Output of a DFT surrogate for known or invented materials.

non-crystalline Ge₁₉Si₁₂Se₆₉ by ML-r2SCAN+D3 (remark: a learned potential made the glass) => formation energy per atom (ΔEf) -0.24 eV/atom
non-crystalline Ge₁₈Sb₁₂Si₃Se₆₇ by ML-r2SCAN+D3 (remark: a learned potential made the glass) => formation energy per atom (ΔEf) -0.19 eV/atom
amorphous Ge12Se52S36 by ML-r2SCAN+D3 (remark: a learned potential made the glass) => formation energy per atom (ΔEf) -0.02 eV/atom
non-crystalline Ga₁₁Se₈₉ by ML-r2SCAN+D3 (remark: a learned potential made the glass) => formation energy per atom (ΔEf) -0.07 eV/atom
amorphous Si79Ti21 oxynitride with 22% N by ML-DFT (r2SCAN) (remark: a learned potential made the glass) => formation energy per atom (ΔEf) -2.45 eV/atom
non-crystalline 26.7Al₂O₃–26Ta₂O₅–47.3SiO₂ (mol%) by ML-DFT (r2SCAN) (remark: a learned potential made the glass) => formation energy per atom (ΔEf) -2.98 eV/atom
amorphous Si71Al20Er9 oxide by ML-DFT (r2SCAN) (remark: a learned potential made the glass) => formation energy per atom (ΔEf) -2.98 eV/atom
amorphous Ge22Si19Sb6S42Te11 by ML-r2SCAN+D3 (remark: a learned potential made the glass) => formation energy per atom (ΔEf) -0.30 eV/atom
amorphous Ti66Mg34 oxide by ML-DFT (r2SCAN) (remark: a learned potential made the glass) => formation energy per atom (ΔEf) -2.85 eV/atom
non-crystalline As₃₀Ga₁₂Ge₃Se₅₅ by ML-r2SCAN+D3 (remark: a learned potential made the glass) => formation energy per atom (ΔEf) -0.19 eV/atom
amorphous Si20Ge6S47Se27 by ML-r2SCAN+D3 (remark: a learned potential made the glass) => formation energy per atom (ΔEf) -0.38 eV/atom
non-crystalline Si₆₄Sb₂₇Te₉ by ML-r2SCAN+D3 (remark: a learned potential made the glass) => formation energy per atom (ΔEf) -0.07 eV/atom
amorphous Si58Mg29La13 oxide by ML-DFT (r2SCAN) (remark: a learned potential made the glass) => formation energy per atom (ΔEf) -3.04 eV/atom
non-crystalline 75GeO₂–25Ta₂O₅ (mol%) by ML-DFT (r2SCAN) (remark: a learned potential made the glass) => formation energy per atom (ΔEf) -2.46 eV/atom
non-crystalline Si₀.₈₁Mg₀.₁₃Y₀.₀₆O₀.₉₇₈N₀.₅₇₅ by ML-DFT (r2SCAN) (remark: a learned potential made the glass) => formation energy per atom (ΔEf) -2.19 eV/atom
non-crystalline Ta₀.₃₉Ga₀.₃₅Y₀.₂₆O₁.₁₇₂N₀.₄₇₉ by ML-DFT (r2SCAN) (remark: a learned potential made the glass) => formation energy per atom (ΔEf) -2.36 eV/atom
amorphous Si57Ta27Mg16 oxide by ML-DFT (r2SCAN) (remark: a learned potential made the glass) => formation energy per atom (ΔEf) -2.93 eV/atom
non-crystalline Sr₀.₅₇Si₀.₄₃O₀.₈₅₄N₀.₃₈₄ by ML-DFT (r2SCAN) (remark: a learned potential made the glass) => formation energy per atom (ΔEf) -2.51 eV/atom
amorphous Mg77Al14As9 oxide by ML-DFT (r2SCAN) (remark: a learned potential made the glass) => formation energy per atom (ΔEf) -2.76 eV/atom
non-crystalline 58.2SiO₂–23.4Y₂O₃–14.9Ta₂O₅–3.5Al₂O₃ (mol%) by ML-DFT (r2SCAN) (remark: a learned potential made the glass) => formation energy per atom (ΔEf) -3.22 eV/atom
non-crystalline La₀.₄₉Si₀.₄₄Y₀.₀₇O₁.₁₈₈N₀.₃₅₅ by ML-DFT (r2SCAN) (remark: a learned potential made the glass) => formation energy per atom (ΔEf) -2.94 eV/atom
non-crystalline 45.6Ga₂O₃–29.8Sc₂O₃–24.6MgO (mol%) by ML-DFT (r2SCAN) (remark: a learned potential made the glass) => formation energy per atom (ΔEf) -2.77 eV/atom
non-crystalline Ge₂₉Sb₂₈Ga₆Se₃₇ by ML-r2SCAN+D3 (remark: a learned potential made the glass) => formation energy per atom (ΔEf) -0.10 eV/atom
non-crystalline Si₁₅Sb₁₄Se₃₆Te₃₅ by ML-r2SCAN+D3 (remark: a learned potential made the glass) => formation energy per atom (ΔEf) -0.14 eV/atom